1. a-Y0.7B0.3O1.5/monolayer MoS2 heterojunction: ML-r²SCAN with hybrid band edges (remark: a learned potential made the glass; this method failed a lab check) conduction-band offset (Y0.7B0.3O1.5 minus MoS2) 3.52 eV
2. a-TiSiO4/monolayer MoS2 heterojunction: ML-r²SCAN with hybrid band edges (remark: a learned potential made the glass; this method failed a lab check) conduction-band offset (TiSiO4 minus MoS2) 1.25 eV
3. a-Ga0.9Al0.1O1.09N0.27/SiGe3 heterojunction: ML-r²SCAN with hybrid band edges (remark: a learned potential made the glass; this method failed a lab check) conduction-band offset (Ga0.9Al0.1O1.09N0.27 minus SiGe3) 0.04 eV
4. a-Sc2O3/InGaAs2 heterojunction: ML-r²SCAN with hybrid band edges (remark: a learned potential made the glass; this method failed a lab check) conduction-band offset (Sc2O3 minus InGaAs2) 2.72 eV
5. amorphous Ho0.9Ca0.1O2.4 on 4H-SiC: ML-r²SCAN with hybrid band edges (remark: a learned potential made the glass; this method failed a lab check; 4f levels left out) conduction-band offset (Ho0.9Ca0.1O2.4 minus 4H-SiC) 0.38 eV
6. amorphous Hf0.7B0.3O1.59N0.18 on 4H-SiC: ML-r²SCAN with hybrid band edges (remark: a learned potential made the glass; this method failed a lab check) conduction-band offset (Hf0.7B0.3O1.59N0.18 minus 4H-SiC) 1.00 eV
7. a-Mg0.6Ge0.4O1.4/GaN heterojunction: ML-r²SCAN with hybrid band edges (remark: a learned potential made the glass; this method failed a lab check) conduction-band offset (Mg0.6Ge0.4O1.4 minus GaN) 1.18 eV
8. a-Mg2Nb2O7/monolayer MoTe2 heterojunction: ML-r²SCAN with hybrid band edges (remark: a learned potential made the glass; this method failed a lab check) conduction-band offset (Mg2Nb2O7 minus MoTe2) 0.99 eV
9. amorphous La0.8Si0.2O0.36N0.83 on 4H-SiC: ML-r²SCAN with hybrid band edges (remark: a learned potential made the glass; this method failed a lab check) conduction-band offset (La0.8Si0.2O0.36N0.83 minus 4H-SiC) -0.17 eV
10. a-Nd2O3/SiGe3 heterojunction: ML-r²SCAN with hybrid band edges (remark: a learned potential made the glass; this method failed a lab check; 4f levels left out) conduction-band offset (Nd2O3 minus SiGe3) 2.16 eV
11. a-Al0.6Mg0.4O0.95N0.24/InSb heterojunction: ML-r²SCAN with hybrid band edges (remark: a learned potential made the glass; this method failed a lab check) conduction-band offset (Al0.6Mg0.4O0.95N0.24 minus InSb) 2.85 eV
12. amorphous Al0.5B0.5O1.29N0.14 on GaN: ML-r²SCAN with hybrid band edges (remark: a learned potential made the glass; this method failed a lab check) conduction-band offset (Al0.5B0.5O1.29N0.14 minus GaN) 3.58 eV
13. amorphous Ta0.6Al0.4O2.1 on Ge: ML-r²SCAN with hybrid band edges (remark: a learned potential made the glass; this method failed a lab check) conduction-band offset (Ta0.6Al0.4O2.1 minus Ge) 2.06 eV
14. a-Si0.9Al0.1O1.67N0.19/Si heterojunction: ML-r²SCAN with hybrid band edges (remark: a learned potential made the glass; this method failed a lab check) conduction-band offset (Si0.9Al0.1O1.67N0.19 minus Si) 2.79 eV
15. amorphous Nb0.6Ga0.4O2.1 on GaAs: ML-r²SCAN with hybrid band edges (remark: a learned potential made the glass; this method failed a lab check) conduction-band offset (Nb0.6Ga0.4O2.1 minus GaAs) 0.87 eV
16. a-La2Se3/GaN heterojunction: ML-r²SCAN with hybrid band edges (remark: a learned potential made the glass; this method failed a lab check) conduction-band offset (La2Se3 minus GaN) 1.01 eV
17. amorphous B0.9Si0.1Te1.13N0.28 on GaAs: ML-r²SCAN with hybrid band edges (remark: a learned potential made the glass; this method failed a lab check) conduction-band offset (B0.9Si0.1Te1.13N0.28 minus GaAs) 1.38 eV
18. a-Ge0.7Si0.3O2/monolayer WS2 heterojunction: ML-r²SCAN with hybrid band edges (remark: a learned potential made the glass; this method failed a lab check) conduction-band offset (Ge0.7Si0.3O2 minus WS2) 1.01 eV
19. a-Sc0.7Y0.3O1.5/InGaAs2 heterojunction: ML-r²SCAN with hybrid band edges (remark: a learned potential made the glass; this method failed a lab check) conduction-band offset (Sc0.7Y0.3O1.5 minus InGaAs2) 2.77 eV
20. a-Si0.6Al0.4N1.2/monolayer WS2 heterojunction: ML-r²SCAN with hybrid band edges (remark: a learned potential made the glass; this method failed a lab check) conduction-band offset (Si0.6Al0.4N1.2 minus WS2) 1.35 eV
21. a-Sc0.7Ca0.3O1.35/monolayer WS2 heterojunction: ML-r²SCAN with hybrid band edges (remark: a learned potential made the glass; this method failed a lab check) conduction-band offset (Sc0.7Ca0.3O1.35 minus WS2) 2.95 eV
22. amorphous Nb0.8Zr0.2O2.4 on 4H-SiC: ML-r²SCAN with hybrid band edges (remark: a learned potential made the glass; this method failed a lab check) conduction-band offset (Nb0.8Zr0.2O2.4 minus 4H-SiC) -0.16 eV
23. a-Sr0.6La0.4O1.2/4H-SiC heterojunction: ML-r²SCAN with hybrid band edges (remark: a learned potential made the glass; this method failed a lab check) conduction-band offset (Sr0.6La0.4O1.2 minus 4H-SiC) -0.47 eV
24. a-ScTaO4/GaAs heterojunction: ML-r²SCAN with hybrid band edges (remark: a learned potential made the glass; this method failed a lab check) conduction-band offset (ScTaO4 minus GaAs) 1.59 eV